Machine-learning estimates, not calculations

quartz (SiO2) (P3221), complex of a Sr atom occupying a Si site and a H interstitial
functional: ML-predicted HSE06
binding energy (attraction positive) for Sr_Si(+1) + H_i(+1) → Sr_Si–H_i(+2): 1.16 eV

wurtzite BeO, extra, interstitial hydrogen atom beside phosphorus on the beryllium site
functional: surrogate HSE06
binding energy with the Fermi level at the valence band's top: -2.38 eV

Si-I, nearest-neighbor pair of a Cr atom at an interstitial site and Te replacing a Si atom
functional: ML-HSE06
remark: shallow levels aren't counted
location of ε(+2/+1) above the valence band edge: 0.47 eV

zinc-blende GaP, nearest-neighbour pair of the Cd-on-Ga substitution and the Ca_Ga substitutional defect
functional: surrogate HSE06
charge-conserving binding energy for Ca_Ga(-1) + Cd_Ga(-1) → Ca_Ga–Cd_Ga(-2): -0.38 eV

c-BAs, nearest-neighbour pair of the Ga-on-B substitution and the H_i defect
functional: ML-estimated HSE06
remark: shallow levels aren't counted
transition level below conduction band (+1/0): 1.01 eV

fluorite CaF2, Cl_F-Re_Ca complex
functional: estimated HSE06
binding energy (attraction positive) for Cl_F(0) + Re_Ca(+3) → Cl_F–Re_Ca(+3): 0.92 eV

zinc-blende GaAs, C occupying one As site adjacent to one Na atom in place of a host Ga atom
functional: surrogate HSE06
binding energy with pair and constituents neutral: 0.5 eV

litharge-type SnO, single H interstitial directly beside As substituting for Sn
functional: ML-predicted HSE06
binding energy (positive if they attract) (As_Sn(+1) + H_i(+1) → As_Sn–H_i(+2)): 0.12 eV

Ga2O3 (C2/m), C interstitial in the +2 charge state, β-phase
functional: ML-r2SCAN
rate-limiting migration barrier: 1.14 eV

monoclinic HfO2, Ni_Hf-Zr_Hf complex
functional: estimated HSE06
pair binding energy at total charge -1: 0.03 eV

Cu2O (Pn-3m), one Re atom in place of a host Cu atom immediately neighbouring an empty O lattice site
functional: estimated HSE06
remark: shallow levels aren't counted
transition level above valence band (+1/0): 1.55 eV

4H-SiC, nearest-neighbor pair of Se on the C site and P at a C site
functional: ML-estimated HSE06
remark: shallow levels aren't counted
+1/0 level, VBM-referenced: 3.11 eV

θ-Al2O3, P on Al's site next to interstitial Mn
functional: estimated HSE06
complex binding energy for total charge -1: 2.2 eV

MoS2, Ni_int, q = +2, bulk 2H
functional: ML-r2SCAN
long-range migration barrier: 1.03 eV

HfSiO4 (I41/amd), Sn_Si substitutional defect next to N occupying one O site
functional: estimated HSE06
remark: shallow levels aren't counted
ε(+2/+1) measured down from the conduction band edge: 6.03 eV

rhombohedral LaAlO3, Mo-on-Al substitution next to W at a site normally held by Al
functional: surrogate HSE06
defect-pair binding energy for Mo_Al(+1) + W_Al(+2) → Mo_Al–W_Al(+3): -0.07 eV

germanium, Sr_Ge substitutional defect immediately neighbouring the P-on-Ge substitution
functional: estimated HSE06
binding energy (positive if they attract) (between neutral defects): 1.54 eV

bixbyite Y2O3, Mn(i) carrying total charge +4
functional: ML-HSE06
long-range migration barrier: 1.8 eV

wurtzite ZnO (P63mc), Zr on Zn's site next to interstitial Ni
functional: surrogate HSE06
binding energy (positive if they attract) (Zr_Zn(+2) + Ni_i(0) + e⁻ → Zr_Zn–Ni_i(+1)): 0.13 eV

monoclinic ZrO2 (P21/c), interstitial H next to interstitial Ni
functional: surrogate HSE06
binding energy (positive if they attract) (between neutral defects): 1.04 eV

TiN (Fm-3m), Si migration by the vacancy mechanism, rock-salt, on N's site, paired with a vacancy of N
functional: ML-r2SCAN
activation energy for migration: 4.03 eV

InGaZnO4, Ta on interstitial sites in the +3 charge state, ordered crystalline
functional: ML-estimated r2SCAN
migration barrier: 1.52 eV

c-BN, complex of O replacing a N atom and Ta at a B site
functional: ML-estimated HSE06
defect-pair binding energy for O_N(+1) + Ta_B(-1) → O_N–Ta_B(0): 2.56 eV

sinoite (Si2N2O), Ti replacing a Si atom next to the Si vacancy
functional: ML-predicted HSE06
binding energy with pair and constituents neutral: 1.05 eV